Neural-network predictions for possibly hypothetical materials (not calculations).

We ran ML-r2SCAN on a dilute Hf impurity in Nb and found that its dissolution energy from the elemental solute is 0.28 eV.

We ran ML-r2SCAN on a dilute Mn solute in Ta (space group Im-3m) and found that its dissolution energy from the elemental solute is 0.27 eV.